Values estimated by a neural network for materials that may not exist (not simulated directly).

We ran ML-r2SCAN+rVV10 on As2S6Sr [Pc] and found that its phonon cutoff frequency is 468 cm^-1.
We ran ML-r2SCAN+U on BiBa2ScO6 [R3] and found that its phonon cutoff frequency is 701 cm^-1.
We ran ML-r2SCAN meta-GGA on Cd2I4Pb3Te3 [Pca21] and found that its phonon cutoff frequency is 156 cm^-1.
When Al4Mg6N9Y [I4mm] is calculated with ML-r2SCAN meta-GGA, the phonon cutoff frequency is 829 cm^-1.
We ran ML-r2SCAN meta-GGA on KCuCl3 (potassium trichloridocuprate(II)) [P21/c] and found that its phonon cutoff frequency is 325 cm^-1.
We ran ML-r2SCAN+rVV10 on K3Na3Y2Te6 [P3m1] and found that its phonon cutoff frequency is 210 cm^-1.
When MnO4Zr [Cmmm] is calculated with ML-r2SCAN+U, the phonon cutoff frequency is 801 cm^-1.
We ran ML-r2SCAN meta-GGA on Sr8GaCu8Sb7S24 [R-3m] and found that its phonon cutoff frequency is 376 cm^-1.